ML-r²SCAN gives Ag2SeS4 (P1) a hole effective mass of 1.1 m₀.

ML-r2SCAN+rVV10 predicts that Na₅Y₃Bi₂O₁₀ (C2/m, #12) has a hole effective mass of 1.3 m₀.

ML-r2SCAN+rVV10 gives Ba₂SiTe₂ (P2₁/c, #14) a hole effective mass of 1.5 m₀.

ML-r²SCAN predicts that LiSrMoO₄F (P2₁/m, #11) has a hole effective mass of 7 m₀.

ML-r²SCAN gives CuHg₂AlS₄ (I-42m, #121) a hole effective mass of 1.2 m₀.

ML-r²SCAN predicts that LiRb2ScF6 (P1) has a hole effective mass of 21 m₀.

ML-r2SCAN+rVV10 predicts that MoNCl3 (P-1) has a hole effective mass of 7 m₀.

ML-r2SCAN+rVV10 gives ZnPuCl₆ (C2/m, #12) a hole effective mass of 2.6 m₀.

ML-r2SCAN+rVV10 predicts that TlSnSe₃ (P-1, #2) has a hole effective mass of 0.9 m₀.

ML-r2SCAN+U+rVV10 gives RhVO₄ (P4₃, #78) a hole effective mass of 2.7 m₀.

ML-r²SCAN gives LiPr3Ge4O13 (P-1) a hole effective mass of 11 m₀.

ML-r²SCAN gives DyInO3 (Pnma) a hole effective mass of 1.6 m₀.

ML-r²SCAN predicts that Cu₂ZnSiS₄ (I-42m, #121) has a hole effective mass of 1.0 m₀.

ML-r²SCAN gives Pr₃InGe₂O₁₁ (P-3, #147) a hole effective mass of 6 m₀.

ML-r²SCAN predicts that LuCd₃GaO₆ (I4/mmm, #139) has a hole effective mass of 1.5 m₀.

ML-r2SCAN+rVV10 predicts that KZn₂Br₅ (P2₁/m, #11) has a hole effective mass of 2.4 m₀.